{"formula": "Zn9Rh4(100) slab", "sg": "No. 139", "xc": "ML-r²SCAN", "E_ads(F) from r2SCAN [eV]": -1.03}
{"formula": "amorphous Hf0.88Sr0.07Si0.05O0.81N0.75", "xc": "ML-r2SCAN+rVV10", "remark": "a learned potential made the glass", "mass per unit volume [g/cc]": 9.30}
{"formula": "tetragonal Mo3B2(100)/perovskite LaLuO3(100)", "xc": "ML-r2SCAN+rVV10 with HSE06 band edges", "remark": "this method failed a lab check", "Ec − EF at the interface [eV]": 2.67}
{"formula": "ZnAl2S4", "sg": "No. 9", "xc": "ML-r2SCAN and r2SCAN+rVV10", "high-frequency dielectric constant": 4.71}